Estimates, from a fitted model

Columns: ML-estimated thermal conductivity [W/(m K)]; ML-estimated average atomic volume [Å³]; ML-estimated linear thermal expansion coefficient [10⁻⁶/K]; ML-estimated enthalpy of formation [eV/atom]; ML-estimated rigidity modulus [GPa]
CaH₄O₆Se | 1.37 10.9 20.6 -1.5 17
CeFe₄Ge₁₂ | 2.79 16.1 14.0 -0.22 69
Ge₀.₅In₂Li₂S₆Sn₀.₅ (#9) | 2.11 23 11.0 -0.9 17
Ga₂Pt₃Se₆Te₃ | 2.09 24 12.0 -0.45 23
Se₃Sn | 1.53 26 15.9 -0.36 15
SbH5 | 3.47 15.3 31.0 0.27 4.3
CuCo1.24Sn0.76S4 | 2.24 17.6 12.0 -0.52 36
potassium pentadecaphosphide | 4.20 22 19.4 -0.11 15
CsLuO₈Te₂ | 2.47 15.5 10.6 -1.9 36
DyIrSb | 8.3 21 10.5 -1.0 56
YCoSb | 2.45 20 12.5 -0.76 52
Al₀.₉₁Ga₀.₀₉As | 23.4 23 4.7 -0.57 42
Mg₀.₆Ba₀.₄F₂ | 2.32 13.7 17.5 -4.0 35
Sn0.4Mg0.6Br2 (Pnma) | 0.67 30 25.5 -1.4 10
IrYb2 | 11.3 24 14.3 -0.60 24
La₄Mn₄Sb (#55) | 1.20 26 13.6 -0.38 23
Co₂O | 18.6 10.4 12.2 -0.69 45
CaF₆Hf | 4.52 18.4 -1.5 -4.1 25
GdNaO₈W₂ | 2.93 12.8 11.8 -2.7 39
CuK₅Pt₃ | 8.7 31 30.3 -0.13 10
Ag₇Mo₂SbSe₁₀ | 0.445 26 15.2 -0.25 10
AgCoS₂ | 3.50 17.2 9.3 -0.39 30
Rb₂TeBr₃.₆₂Cl₂.₃₈ | 0.466 33 39.1 -1.3 7.5
Ca₂Dy₂GeO₇ | 2.49 13.5 8.5 -3.3 60
Zr₀.₆₇Sc₀.₃₃C | 24.0 13.1 7.7 -1.0 150
perovskite CeFeO₃ | 5.4 12.0 10.7 -2.9 75
BrCl | 1.24 31 50.4 -0.12 4.6
AsSeSi | 3.35 24 13.4 -0.38 14
Pb₃S₇V₂ | 0.73 23 17.5 -0.69 15
Cd₃Sb₀.₄₁P₁.₅₉ | 1.54 24 13.8 -0.19 22
BiCoHf | 8.8 19.3 8.8 -0.44 71
BiRb₉Te₆ | 0.53 44 31.0 -1.0 6.9